# Neural-network predictions for possibly hypothetical materials

Compound; Symmetry; Method; Remark; Result
Li2 O15 Te4 V1; No. 155; ML-DFT (r2SCAN); -; formation energy from the elements -1.4 eV atom⁻¹
amorphous Hf29La29Al28Ni14 oxide; -; ML-DFT (r2SCAN); a learned potential made the glass; DC dielectric constant 18